Estimates, from a fitted model

# ML-estimated bandgap [eV]
Bi8 K1 Rb1 S13 is 1.10
Pt1 S8 V4 is 0.29
TlAl0.69Ga0.31Ti2S6 is 1.36
LaCrO2.25S0.75 is 1.96
Ba3 Bi1 F3 S3 is 1.92
La2Cu3Se6O18 is 2.95
InAs0.93Sb0.07 is 0.34
Na2Ni1.95H4C6Fe0.05O14 is 3.48
Ge2 S1 Se3 is 2.30
Ag1.88Na0.12HgI4 is 2.38
Rb1 Te4 Y1 is 0.97
Si0.75C0.25O2 is 8.12
I3 Ta2 Zn4 is 1.37
Ba2Mn0.94Zn0.06Te3 is 1.94
K2 Mg2 Te3 is 2.89
Ni1 P2 S6 is 1.62
Gd4InSbS9 is 2.11
Sr0.05Ba3.95Ga4SnSe12 is 2.21
Br1 Cl2 Pb1 Rb1 is 2.93
Y0.15Ho0.85CrO3 is 3.20
Hg1 K6 Se4 (P6_3mc) is 2.19
Te2SbS1.94Se0.06Br3 is 1.57
In1 Te2 is 0.88
AsAgSe2F6 is 2.92